# Output of a DFT surrogate for known or invented materials (not simulated directly)

ML-DFT-HSE06 gives Fr6Cs3BeAs4Br23 (P-42m) an electronic permittivity of 3.66.
ML-DFT-HSE06 predicts that tetragonal NaNbSi2O7 (P4bm) has an electronic permittivity of 2.91.
ML-DFT-HSE06 predicts that monoclinic Ca2Ni2SeSO2 (C2/c) has an electronic permittivity of 5.82.
ML-DFT-r2SCAN gives CsCrSrO3 (Cmcm) an electronic permittivity by r2SCAN of 3.72.
ML-PBE0 gives trigonal BaCa7Ga4Np4O24 (P3m1) an electronic permittivity of 4.08.
ML-DFT-r2SCAN gives Sr3LaH9 (P3m1) an electronic permittivity of 4.38.
ML-DFT-HSE06 predicts that monoclinic Cd2As2S7 (C2/m) has an electronic permittivity of 5.66.
ML-DFT-r2SCAN predicts that trigonal AgYO2 (P-3m1) has an electronic permittivity by r2SCAN of 4.59.
ML-DFT-r2SCAN predicts that triclinic V2Fe3CoCu4O13 (P1) has an electronic permittivity by r2SCAN of 8.01.
ML-DFT-HSE06 predicts that trigonal CsTi2SbO6 (P-3) has an electronic permittivity of 3.37.
ML-DFT-HSE06 predicts that Al2SnS (I-42d) has an electronic permittivity of 10.1.
ML-r2SCAN+U and HSE06 gives monoclinic MnAs2O6 (C2/c) an electronic permittivity of 3.00.
ML-DFT-r2SCAN predicts that monoclinic CuTa3O8 (P21/c) has an electronic permittivity by r2SCAN of 6.55.
ML-r2SCAN+U and HSE06 predicts that orthorhombic BaVOF4 (Fdd2) has an electronic permittivity of 2.58.
ML-DFT-r2SCAN gives orthorhombic Cs3Rb9Tl4O12 (Pmna) an electronic permittivity of 3.46.
ML-r2SCANh predicts that double perovskite Ca2ScNbO6 has an electronic permittivity of 4.30.